Predictions of a model fitted to DFT for possibly hypothetical materials

| Crystal | Space group | Case | Theory | Heat of solution ΔH$_{sol}$ from the pure element [eV] |
|---|---|---|---|---|
| bcc Cr | - | isolated P solute atom | ML-r2SCAN | -0.1 |
| Te | R-3m | dilute N solute | ML-r²SCAN+rVV10 | 2.7 |